Estimates, from a fitted model

For each compound: ML-estimated Poisson's ratio; ML-estimated thermal conductivity [W/(m K)]; ML-estimated formation enthalpy per atom [eV per atom]
SiBr₂O | 0.26, 1.90, -1.76
C₃F₄O | 0.31, 1.74, -1.10
Zr₅Au₃ | 0.34, 15.4, -0.47
VCl5 | 0.27, 1.28, -1.08
CrB₁₂ (I4/mmm) | 0.14, 38.0, -0.13
TaC₀.₈₉₁O₀.₀₉₉ | 0.25, 28.9, -0.82
MgMnIn₂O₆ | 0.29, 3.45, -2.11
VMn₃ | 0.18, 14.1, -0.17
K₃ClO₅ | 0.30, 1.16, -1.24
FTeW | 0.27, 5.4, -1.05
BAu₂ (Cmce) | 0.39, 33.6, 0.20
NaYK₃F₇ | 0.27, 1.49, -3.51
Sb₃Br₄ | 0.29, 0.61, -0.49
V₈Hf₂C₉N | 0.21, 16.6, -0.67
CsCLi₅H | 0.27, 3.76, -0.09
W₀.₅Mo₀.₅N₀.₉₈ | 0.32, 28.5, -0.37